| Compound | Symmetry | Theory | Interband ε2 (1.5 eV) |
|---|---|---|---|
| I1 Na2 Sb1 Zn1 | P4/nmm, No. 129 | ML-DFT-r2SCAN | 0.73 |